| formula | space group | system | functional | remark | result |
|---|---|---|---|---|---|
| HfTeO₅ | C2/c | - | ML-r²SCAN | - | total (electronic + ionic) dielectric constant 16.0 |
| BeZnHgSe3 | Cmc21 | - | ML-G0W0 with spin-orbit coupling | - | estimated electronic band gap 2.11 eV |
| ScRh3 on Si(001) | - | - | ML-r²SCAN with HSE06 band edges | this method failed a lab check | Schottky barrier height for electrons 0.50 eV |
| CaZnCu₄O₆ | Pccm | (121) surface plane, from the bulk band edges | ML-HSE | - | ionization energy 6.04 eV |